# A fitted model's guesses for known or invented materials (not simulated directly)

ML-r2SCAN+rVV10 with HSE06 band edges gives Re(0001) on BaO-ended BaZrO3(001) (cubic perovskite structure) an n-type Schottky barrier height of 1.5 eV.